Properties predicted by machine learning for possibly hypothetical materials (not first-principles results)

Si0.51Al0.31Ba0.18O1.665 glass
functional: ML-r²SCAN+rVV10
remark: a learned potential made the glass
Young's modulus: 66 GPa

Ta0.64Zr0.16Zn0.15Si0.05O2.17 glass
functional: ML-r²SCAN+rVV10
remark: a learned potential made the glass
Young's modulus: 98 GPa

Sb15Se60Te25 glass
functional: ML-r²SCAN+rVV10
remark: a learned potential made the glass
Young's modulus: 17.3 GPa

amorphous Ta51Hf49 oxynitride with 44% N
functional: ML-r²SCAN+rVV10
remark: a learned potential made the glass
Young's modulus: 154 GPa

Hf0.51Si0.25La0.24O1.88 glass
functional: ML-r²SCAN+rVV10
remark: a learned potential made the glass
Young's modulus: 104 GPa

amorphous Zn64Hf36 oxide
functional: ML-r²SCAN+rVV10
remark: a learned potential made the glass
Young's modulus: 109 GPa

B13La16P71 glass
functional: ML-r²SCAN
remark: a learned potential made the glass; the modulus is about 15% above a fully relaxed glass's
Young's modulus: 52.5 GPa

SiZrAlYOxNy glass (Si:Zr:Al:Y = 68:14:13:5, O:N = 83:17)
functional: ML-r²SCAN+rVV10
remark: a learned potential made the glass
Young's modulus: 102 GPa

As44Ge4S10Sb42 glass
functional: ML-r²SCAN+rVV10
remark: a learned potential made the glass
Young's modulus: 32.7 GPa

SiMgBOxNy glass (Si:Mg:B = 74:18:8, O:N = 56:44)
functional: ML-r²SCAN+rVV10
remark: a learned potential made the glass
Young's modulus: 138 GPa

amorphous B53Si47 oxynitride with 31% N
functional: ML-r²SCAN+rVV10
remark: a learned potential made the glass
Young's modulus: 73 GPa

As7Ge4Si25Te64 glass
functional: ML-r²SCAN+rVV10
remark: a learned potential made the glass
Young's modulus: 17.4 GPa

Si0.36Hf0.35Zr0.2Al0.09O1.955 glass
functional: ML-r²SCAN+rVV10
remark: a learned potential made the glass
Young's modulus: 104 GPa

BZrOxNy glass (B:Zr = 94:6, O:N = 37:63)
functional: ML-r²SCAN+rVV10
remark: a learned potential made the glass
Young's modulus: 112 GPa

Nb29Si71 glass (2.215 g/cm3)
functional: ML-r²SCAN+rVV10
remark: a learned potential made the glass
Young's modulus: 137 GPa

SiWBOxNy glass (Si:W:B = 63:22:15, O:N = 80:20)
functional: ML-r²SCAN+rVV10
remark: a learned potential made the glass
Young's modulus: 74 GPa

Te0.8Ti0.2 glass
functional: ML-r²SCAN+rVV10
remark: a learned potential made the glass
Young's modulus: 23.6 GPa

SiTaAlBOxNy glass (Si:Ta:Al:B = 59:22:12:7, O:N = 51:49)
functional: ML-r²SCAN+rVV10
remark: a learned potential made the glass
Young's modulus: 142 GPa

amorphous Co60Fe21B14Sc5
functional: ML-r²SCAN
remark: a learned potential made the glass; the modulus is about 15% above a fully relaxed glass's
Young's modulus: 157 GPa

amorphous In47Si27La13Ga13 oxide
functional: ML-r²SCAN+rVV10
remark: a learned potential made the glass
Young's modulus: 90 GPa

ZrAlOxNy glass (Zr:Al = 58:42, O:N = 95:5)
functional: ML-r²SCAN+rVV10
remark: a learned potential made the glass
Young's modulus: 147 GPa

amorphous Hf62Al16Si12Fe10 oxide
functional: ML-r²SCAN+rVV10
remark: a learned potential made the glass
Young's modulus: 132 GPa

amorphous Si95Al5 oxynitride with 34% N
functional: ML-r²SCAN+rVV10
remark: a learned potential made the glass
Young's modulus: 129 GPa

Ag40Ge24Te36 glass
functional: ML-r²SCAN+rVV10
remark: a learned potential made the glass
Young's modulus: 38.1 GPa